Estimates for ideal, clean interfaces

[ML-predicted r²SCAN+rVV10] tetragonal TaNi2(110) grown on hexagonal magnesium telluride (10-10) (remark: this method failed a lab check: work of separation): W_sep = 1.48 J/m^2